Estimated by a model fitted to DFT

{"formula": "KMgH3(110)/rhombohedral MoS2(0001)", "xc": "ML-estimated r²SCAN+rVV10", "work of separation [J/m²]": 0.26}